ML-HSE06 with spin–orbit coupling gives the Ge0.1875Si0.8125–GaP0.8125As0.1875 heterointerface, coherently strained to (110)-oriented GaAs0.25P0.75 (remark: this method failed a lab check) a valence-band edge of the first layer above that of the second layer of 0.31 eV.

ML-HSE06 with spin–orbit coupling predicts that AlAs0.9375Sb0.0625/Al0.4375Ga0.5625As on AlP(110) (remark: this method failed a lab check) has a valence-band edge of the first layer above that of the second layer of -0.16 eV.

ML-HSE06 with spin–orbit coupling predicts that the In0.4375Al0.5Ga0.0625As–Ga0.1875In0.8125As heterointerface, coherently strained to (110)-oriented GaP0.1875Sb0.8125 (remark: this method failed a lab check) has a valence-band edge of the first layer above that of the second layer of -0.21 eV.

ML-HSE06 with spin–orbit coupling predicts that the In0.125Al0.25Ga0.625N–Ga0.75Al0.25N heterointerface, coherently strained to (0001)-oriented GaN (remark: this method failed a lab check) has a valence-band edge of the first layer above that of the second layer of 0.16 eV.

ML-HSE06 with spin–orbit coupling predicts that GaAs/In0.0625Ga0.9375P0.6875Sb0.3125 on Al0.8125Ga0.1875P(001) (remark: this method failed a lab check) has a valence-band edge of the first layer above that of the second layer of -0.27 eV.

ML-HSE06 with spin–orbit coupling predicts that In0.9375Ga0.0625P/In0.875Al0.125P on InP(001) (remark: this method failed a lab check) has a valence-band edge of the first layer above that of the second layer of 0.05 eV.

ML-HSE06 with spin–orbit coupling predicts that the AlSb0.8125As0.1875–ZnTe0.625Se0.375 heterointerface, coherently strained to (001)-oriented GaP (remark: this method failed a lab check) has a valence-band edge of the first layer above that of the second layer of 0.67 eV.

ML-HSE06 with spin–orbit coupling predicts that the Al0.875Ga0.125As0.8125P0.1875–GaSb heterointerface, coherently strained to (001)-oriented GaAs (remark: this method failed a lab check) has a valence-band edge of the first layer above that of the second layer of -1.71 eV.